Estimated by a model fitted to DFT

Q: What does surrogate r2SCAN+rVV10 give for Ca3PN(110) on an Ag2GeS3(100) substrate?
A: The work of separation (WoS) is 1.11 J/m2.